Compound, Symmetry, Theory, Electronic permittivity
MgFe2SiSnGeP6, I-4, ML-hybrid DFT (HSE06), 13
La2Sc2Pb2O9, Pmmn, ML-hybrid DFT (HSE06), 4.8